A fitted model's guesses for possibly hypothetical materials.

compound & symmetry & case & theory & result \\
\hline
Zn & I4/mmm & dilute Y solute & ML-DFT-r2SCAN & E_sol relative to the pure solute element -0.89 eV \\
Cu2CdGeSe2S2 & Fmm2 & - & ML-DFT-r2SCAN & optical dielectric constant 9.6 \\
Sc6Mg2CS(001) slab & P-42m & - & ML-RPBE & O adsorption energy (RPBE) -3.33 eV \\
Y3Pt2(0001) slab & R-3 & - & ML-DFT-r2SCAN & OH adsorption energy (r2SCAN) -2.76 eV \\